Output of a DFT surrogate (not simulated directly).

Within ML-r2SCAN+rVV10, C<sub>16</sub>H<sub>14</sub>Br<sub>2</sub>O<sub>2</sub> in P1, triclinic is found to have an effective mass of holes of 6.4 m_0.
K<sub>2</sub>SbB<sub>3</sub>O<sub>8</sub> in P2<sub>1</sub>/c, monoclinic was studied in ML-r²SCAN, where its effective mass of holes equals 18.8 m_0.
Within ML-r²SCAN, KInF4 in C2/c is found to have an effective mass of holes of 9.1 m_0.
KWO<sub>2</sub>F<sub>3</sub> in Imma, orthorhombic was studied in ML-r²SCAN, where its effective mass of holes equals 3.9 m_0.
Within ML-r2SCAN+rVV10, Na<sub>6</sub>BaBr<sub>8</sub> in Fm-3m, cubic is found to have an effective mass of holes of 2.88 m_0.
Within ML-r²SCAN, Cs<sub>2</sub>BaSrBr<sub>6</sub> in P2<sub>1</sub>/c, monoclinic is found to have an effective mass of holes of 7.3 m_0.
Within ML-r²SCAN, KCaPaF<sub>8</sub> in I-4, tetragonal is found to have an effective mass of holes of 14.3 m_0.
Within ML-r²SCAN, KVF6 in C2/m is found to have an effective mass of holes of 8.3 m_0.
Within ML-r2SCAN+rVV10, C<sub>13</sub>H<sub>13</sub>TaO<sub>3</sub>S in P2<sub>1</sub>, monoclinic is found to have an effective mass of holes of 8.4 m_0.
Ta<sub>2</sub>RuPtSn<sub>2</sub> in I-42d, tetragonal was studied in ML-r²SCAN, where its effective mass of holes equals 1.06 m_0.
Li<sub>6</sub>MgTe<sub>4</sub> in Fd-3m, cubic was studied in ML-r2SCAN+rVV10, without spin-orbit coupling, averaged at 300 K, over all directions, where its mean hole effective mass m<sub>h</sub>* equals 0.95 m_0.
Rb2GdYSe4 in P-3m1 was studied in ML-r²SCAN, where its effective mass of holes equals 0.91 m_0.
Ra<sub>2</sub>YbNbO<sub>6</sub> in Fm-3m, cubic was studied in ML-r²SCAN, where its effective mass of holes equals 3.4 m_0.
Within ML-r2SCAN+U, monoclinic SmFe5W2O12 in C2/c, monoclinic is found to have an effective mass of holes of 12.1 m_0.
Pb2O(SeO4) in C2/m was studied in ML-r²SCAN, where its effective mass of holes equals 2.13 m_0.
C<sub>14</sub>H<sub>13</sub>BrP<sub>2</sub>PdS in P-1, triclinic was studied in ML-r2SCAN+rVV10, where its effective mass of holes equals 8.9 m_0.